crystal & space group & case & method & result \\
\hline
LiPtO$_{2}$(0001) surface & R$\bar{3}$m & - & ML-r2SCAN meta-GGA & hydrogen adsorption energy calculated with the r²SCAN functional -0.3 eV \\
VP$_{2}$ (vanadium diphosphide) & Pnma & (210) surface plane & ML-RPBE & RPBE ΔE$_{ads}$(*N) 0.3 eV \\
Hf$_{5}$MnZn$_{4}$(001) surface & P4/mmm & - & ML-r2SCAN meta-GGA & r2SCAN-calculated adsorption energy E$_{ads}$ for CO -3.6 eV \\
Mn2PdPt3 & Pmc21 & (110) surface & ML-RPBE & RPBE ΔE$_{ads}$(*O) 0.5 eV \\
La$_{2}$NiSi(210) surface & Pnma & - & ML-r2SCAN meta-GGA & r2SCAN-calculated adsorption energy E$_{ads}$ for NH$_{3}$ -0.9 eV \\
NbPd2Cu & Pmmn & (001) surface & an ML model of the study of adsorption in HSE06 (starting from r2SCAN's structures) & ΔE$_{ads}$(NH$_{3}$) at the HSE06 level -0.9 eV \\
CuIn8O8 & Fm-3m & (100) surface & ML-r2SCAN meta-GGA & hydrogen adsorption energy calculated with the r²SCAN functional -0.7 eV \\
TiRe3 & P4/nmm & (001) surface & ML-RPBE & E$_{ads}$ of CO (RPBE) -2.5 eV \\
Mg$_{7}$SnTaO$_{4}$N$_{5}$(010) surface & Cc & - & ML-r2SCAN meta-GGA & r2SCAN-calculated adsorption energy E$_{ads}$ for COOH -1.6 eV \\
Pr$_{2}$VSbO$_{8}$(100) surface & I$\bar{4}$m2 & - & ML-RPBE & RPBE ΔE$_{ads}$(*H) -0.1 eV \\
Cu2HfO4 & Imma & (031) surface & ML-r2SCAN meta-GGA & nitrogen adsorption energy calculated with the r²SCAN functional 1.8 eV \\
CdGeN2 & I-42d & (110) surface & an ML model of the study of adsorption in HSE06+D4 (starting from r2SCAN+rVV10's structures) & HSE06+D4 adsorption energy of sulfur -0.6 eV \\
Ra$_{3}$ZnO(100) surface & Pm$\bar{3}$m & - & an ML model of the study of adsorption in HSE06+D4 (starting from r2SCAN's structures) & HSE06-D4 adsorption energy of OH -2.0 eV \\
ZrTaMn$_{7}$W$_{7}$(0001) surface & R$\bar{3}$ & - & an ML model of the study of adsorption in HSE06+D4 (starting from r2SCAN's structures) & HSE06+D4 adsorption energy of oxygen -2.1 eV \\
V$_{3}$P(010) surface & Cmcm & - & ML-RPBE & RPBE ΔE$_{ads}$(*S) -3.1 eV \\
Ca6As2N & P21/c & (21-1) surface & ML-RPBE & E$_{ads}$ of CO (RPBE) -1.3 eV \\
Fe$_{3}$Ag$_{2}$(105) surface & I4/mmm & - & an ML model of the study of adsorption in HSE06+D4 (starting from r2SCAN's structures) & HSE06-D4 adsorption energy of OH -0.9 eV \\
Be$_{2}$B$_{2}$AsSeS$_{2}$(11$\bar{2}$) surface & P$\bar{1}$ & - & an ML model of the study of adsorption in HSE06 (starting from r2SCAN's structures) & HSE06 adsorption energy of H 0.0 eV \\
SrAl$_{2}$GeC(103) surface & I4/mmm & - & ML-RPBE & E$_{ads}$ of OH (RPBE) -1.4 eV \\
ScSbSe$_{3}$(51$\bar{1}$) surface & C2/c & - & ML-r2SCAN meta-GGA & r2SCAN-calculated adsorption energy E$_{ads}$ for CO -0.6 eV \\
Y$_{5}$HfN$_{6}$(201) surface & C2/m & - & an ML model of the study of adsorption in HSE06+D4 (starting from r2SCAN's structures) & HSE06+D4 adsorption energy of nitrogen 0.2 eV \\
LiBaAlTe$_{3}$(130) surface & Cmcm & - & ML-RPBE & E$_{ads}$ of CO (RPBE) -0.3 eV \\
AlTi$_{2}$TaN$_{4}$(10$\bar{1}$2) surface & P6$_{3}$/mmc & - & an ML model of the study of adsorption in HSE06 (starting from r2SCAN+rVV10's structures) & HSE06 adsorption energy of O -2.3 eV \\
BaPtO3 & Pnma & (100) surface & ML-r2SCAN meta-GGA & hydrogen adsorption energy calculated with the r²SCAN functional -0.8 eV \\
Ga$_{2}$Ir$_{2}$Si(001) surface & C2/c & - & ML-r2SCAN meta-GGA & oxygen adsorption energy calculated with the r²SCAN functional 0.0 eV \\
Cr$_{4}$GeGaN$_{2}$(0001) surface & P$\bar{6}$m2 & - & ML-r2SCAN meta-GGA & oxygen adsorption energy calculated with the r²SCAN functional -1.7 eV \\
Co$_{3}$Ir$_{2}$Ga$_{4}$Sn(01$\bar{1}$5) surface & R$\bar{3}$m & - & ML-r2SCAN meta-GGA & hydrogen adsorption energy calculated with the r²SCAN functional -0.6 eV \\
LiScAu$_{6}$(331) surface & Fm$\bar{3}$m & - & ML-RPBE & RPBE ΔE$_{ads}$(*N) 1.0 eV \\
Heusler Co$_{2}$VAl(110) surface & - & - & ML-r2SCAN meta-GGA & hydrogen adsorption energy calculated with the r²SCAN functional -0.9 eV \\
Y$_{3}$Cu$_{3}$Al(110) surface & C2/m & - & ML-RPBE & RPBE ΔE$_{ads}$(*H) -0.7 eV \\
AuHfSe$_{2}$(10$\bar{1}$2) surface & P$\bar{3}$m1 & - & ML-RPBE & RPBE ΔE$_{ads}$(*H) 0.3 eV \\
ThSi & Cmcm & (111) surface & ML-RPBE & RPBE ΔE$_{ads}$(*Cl) -2.0 eV \\